Wherever a method is named below, the value is a machine-learned estimate of what it would give, not a calculation or measurement. Some random noise has been added.

The value we adopt for the ML-HSE06 pair binding energy (neutral charge states, negative if unbound) of one Cr atom adsorbed on the sheet directly beside the Mg-on-W substitution in monolayer WS2 is 4.6 eV.
For a system consisting of Fe at an interstitial site and an interstitial Hf atom side by side in rock-salt MgO (remark: all defects neutral), the ML-HSE06 binding energy is 4.4 eV.
For the pair stabilization energy (energy saved by combining two neutral defects into a neutral complex) for the 1NN complex of F on the N sublattice with a single Ru interstitial in wurtzite GaN, the ML-HSE06 value is 1.57 eV.
What does ML-HSE06 give for the defect binding energy (pair and separate parts all uncharged, positive means bound) of the Ni interstitial as a nearest neighbour of H at an interstitial site in fluorite CeO2? 0.8 eV.
The predicted neutral-pair binding energy (positive when the pair is more stable than its separate neutral parts) for the Ru-on-Ce substitution paired with Ca occupying one Ce site at nearest-neighbour distance in fluorite CeO2, using ML-HSE06, is 0.40 eV.
Entry for Se substituting for S and Fe occupying one W site side by side in WS2 (P63/mmc): ML-HSE06 binding energy (neutral pair relative to its separate neutral parts, positive if bound) = about 0.01 eV.
The ML-HSE06 functional places the pair binding energy (neutral charge states, negative if unbound) for a single Te vacancy with a vacancy left by a missing Te atom as its nearest neighbour in zinc-blende ZnTe at about 0.8 eV.
As for a single Co interstitial in the first coordination shell of Sr occupying one Ga site in InGaZnO4, the binding energy (separated minus paired, all defects neutral) with ML-HSE06 comes out at 3.0 eV.
